# Surrogate-model predictions for possibly hypothetical materials (not first-principles results)

| Formula | Space group | Method | Electron band mass [m_e] |
|---|---|---|---|
| BiZnS(AsS4) | P-1 | ML-r2SCAN+U | 0.74 |
| C16H15ClN2O2 | Cc | ML-r2SCAN+rVV10 | 7.3 |
| Rb2Sr2InHI6 | C2/m | ML-r2SCAN+rVV10 | 1.02 |
| ordered Mg0.5Cd0.5CaS2 | I-42m | ML-r2SCAN+rVV10 | 0.34 |
| K2SrNbI3Cl4 | Pbam | ML-r2SCAN+rVV10 | 7.6 |
| Bi4NiS7 | C2/m | ML-DFT-r2SCAN | 2.35 |
| ZrCaF6 | Cmme | ML-r2SCAN+rVV10 | 8.7 |
| BaIn2As2 | P2/m | ML-r2SCAN+rVV10 | 0.140 |
| indium phosphate | P2/c | ML-DFT-r2SCAN | 0.44 |
| Ra5Ga2Se8 | Cmce | ML-r2SCAN+rVV10 | 0.42 |
| Al2Ga4Si2Au4O15 | P21 | ML-DFT-r2SCAN | 0.58 |
| Be2Mn3O8 | R-3m | ML-r2SCAN+U | 1.68 |
| magnesium fluorosilicate | Pn-3 | ML-DFT-r2SCAN | 0.58 |
| K2BiScS4 | P-1 | ML-r2SCAN+rVV10 | 0.76 |
| Li3Al2(PO4)3 | Cmmm | ML-DFT-r2SCAN | 0.56 |
| lutetium scandate | R3c | ML-DFT-r2SCAN | 2.56 |
| Rb2NaAlF6 | Fm-3m | ML-r2SCAN+U | 0.49 |
| As2GeS4 | Pnma | ML-r2SCAN+rVV10 | 0.64 |
| Ca2Mg2As2S | I4/mmm | ML-DFT-r2SCAN | 0.35 |
| Cu2MgSnS4 | I-42m | ML-DFT-r2SCAN | 0.180 |
| HgOF2 | C2/m | ML-r2SCAN+rVV10 | 1.95 |
| Li7LaCu7F45 | R-3 | ML-DFT-r2SCAN | 9.9 |
| Ba3Zr2O7 | P32 | ML-DFT-r2SCAN | 0.83 |
| Cs2CuGeBrCl4 | P21 | ML-r2SCAN+rVV10 | 0.68 |